ML-r2SCAN, quasi-harmonic to first order predicts that Co<sub>7</sub>Cu<sub>16</sub>Mg<sub>6</sub> (space group Fm-3m) has a r²SCAN orientation-averaged coefficient of linear thermal expansion at 300 K of 14.5 ×10⁻⁶ K⁻¹.
ML-r2SCAN, quasi-harmonic to first order predicts that CuGa<sub>14</sub>Ti<sub>21</sub>Ta<sub>11</sub>C<sub>15</sub> (space group P3m1) has a r²SCAN orientation-averaged coefficient of linear thermal expansion at 300 K of 7.1 ×10⁻⁶ K⁻¹.
ML-r2SCAN+rVV10, quasi-harmonic to first order predicts that In<sub>8</sub>GeTeAs<sub>2</sub>Pt (space group R3m) has a r²SCAN orientation-averaged coefficient of linear thermal expansion at 300 K of 9.2 ×10⁻⁶ K⁻¹.
ML-r2SCAN, quasi-harmonic to first order predicts that GaTaSr<sub>6</sub>O<sub>7</sub> (space group P-3) has a r²SCAN orientation-averaged coefficient of linear thermal expansion at 300 K of 11.7 ×10⁻⁶ K⁻¹.
ML-r2SCAN, quasi-harmonic to first order predicts that TaLa<sub>3</sub>O<sub>7</sub> (space group P3m1) has a r²SCAN orientation-averaged coefficient of linear thermal expansion at 300 K of 7.3 ×10⁻⁶ K⁻¹.
ML-r2SCAN, quasi-harmonic to first order predicts that ZrHf<sub>2</sub>C<sub>3</sub> (space group Immm) has a r²SCAN orientation-averaged coefficient of linear thermal expansion at 300 K of 5.7 ×10⁻⁶ K⁻¹.
ML-r2SCAN, quasi-harmonic to first order predicts that SnTiBO<sub>3</sub>N (space group P3) has a r²SCAN orientation-averaged coefficient of linear thermal expansion at 300 K of 8.3 ×10⁻⁶ K⁻¹.
ML-r2SCAN, quasi-harmonic to first order gives Hf<sub>3</sub>GeO<sub>8</sub> (space group I-42m) a r²SCAN orientation-averaged coefficient of linear thermal expansion at 300 K of 7.2 ×10⁻⁶ K⁻¹.